According to ML-r²SCAN, monoclinic KCO$_{2}$F$_{5}$ in No. 14 has an elastic constant (C44) of 6 GPa.
According to ML-r2SCAN+rVV10, trigonal ordered Rb$_{0.5}$Na$_{0.5}$AuNi in No. 164 has a reflectance (650 nm) of 48 %.
At the ML-r²SCAN level, V5PS3 in Cm shows a width of hyperbolic range of 0.00 eV.
According to ML-r²SCAN, Rb5GeP3 in P21/c has an elastic constant (C11) of 37 GPa.
At the ML-r2SCAN+rVV10 level, Pbam PbZrO3(001) on R-3m BaSiF6(10-10) shows an interface dipole of -0.3 eV.
At the ML-r2SCAN+rVV10 level, SrLa2Se4 in Fd-3m shows a hydrostatic bulk modulus of 42 GPa.
According to ML-r2SCAN+U, trigonal Rb$_{4}$MnMo$_{4}$O$_{15}$ in No. 147 has an electron density of states mass of 12 m_e.
At the ML-r²SCAN level, cubic Sc$_{2}$NiRu in No. 225 shows a transverse sound speed of 3.1 km/s.
According to ML-r2SCAN+rVV10, a CoAl(110) coating on ZrO$_{2}$(101) (tetragonal zirconia structure) (remark: this method failed a lab check) has a work of adhesion (at most twice the metal's surface energy) of 1.3 J/m².
According to ML-r²SCAN, Mg2Ni3Si in R-3m has a highest plasma frequency of 5.2 eV.
At the ML-r²SCAN level, monoclinic GdIn$_{31}$O$_{48}$ in No. 3 shows an electron Frohlich coupling of 1.1.
At the ML-r²SCAN level, monoclinic Ac$_{3}$Os$_{2}$O$_{10}$ in No. 12 shows a hydrostatic bulk modulus of 123 GPa.